| compound | symmetry | method | product of resistivity and electron mean free path along the least favourable axis [×10⁻¹⁶ Ω m²] |
|---|---|---|---|
| orthorhombic Hf2 Ir1 Pd1 | Cmcm | ML-DFT-r2SCAN | 33.2 |
| orthorhombic Ba1 Cr1 Eu3 Mg2 | Pnma | ML-DFT-r2SCAN | 75 |
| orthorhombic Mg1 Ni1 Rh1 | Imma | ML-DFT-r2SCAN | 12.8 |
| VMnGaB2 | Amm2 | ML-DFT-r2SCAN | 50.1 |
| monoclinic In1 Mn2 Mo3 Zr15 | C2/m | ML-DFT-r2SCAN | 39.0 |
| Ta4Co3 | P6/mmm | ML-DFT-r2SCAN | 15.2 |
| tetragonal B4 Pd4 Y1 | P4₂/nmc | ML-DFT-r2SCAN | 16.0 |
| orthorhombic B3 Ba4 Pd1 | Ama2 | ML-DFT-r2SCAN | 78 |
| monoclinic As1 Co2 Pd12 Sb1 | C2/m | ML-DFT-r2SCAN | 24.9 |
| trigonal Br1 La5 P2 Sb1 | P-31c | ML-r2SCAN+rVV10 | 74 |
| tetragonal Al1 Mo1 Si4 | P4/mmm | ML-DFT-r2SCAN | 29.8 |
| Y8AgAl2 | Immm | ML-DFT-r2SCAN | 45.9 |
| orthorhombic Al1 Nb2 Pt2 | Immm | ML-DFT-r2SCAN | 28.0 |
| CaPd2GaSn | P4/nmm | ML-DFT-r2SCAN | 19.9 |
| rhombohedral Mn3 S8 Zr3 | R-3m | ML-DFT-r2SCAN | 61 |
| monoclinic Cr4 Ir2 Rh3 | C2/m | ML-DFT-r2SCAN | 18.4 |
| hexagonal Al3 Hf2 Ni1 | P6₃/mmc | ML-DFT-r2SCAN | 21.4 |
| hexagonal Bi1 Hf2 S4 Ti8 | P6₃/mmc | ML-DFT-r2SCAN | 29.9 |
| hexagonal As1 Nb6 S7 | P-6 | ML-DFT-r2SCAN | 151 |
| Ba4RhSe2 | C2/m | ML-DFT-r2SCAN | 199 |
| monoclinic Al3 Au12 Ga1 Sr8 | Cm | ML-DFT-r2SCAN | 39.7 |
| tetragonal La1 Nb2 O4 | I4₁/a | ML-DFT-r2SCAN | 216 |
| orthorhombic Ga4 Ni4 Y3 | Immm | ML-DFT-r2SCAN | 24.5 |
| SrCa14Mg | P4/mmm | ML-DFT-r2SCAN | 21.0 |